Estimated by a model fitted to DFT

When I-43m Pd16S7(110)/P63/mmc Li3As(0001) is calculated with estimated r2SCAN+rVV10 (remark: this method failed a lab check: work of separation), the work of separation per unit area is 1.77 J m-2.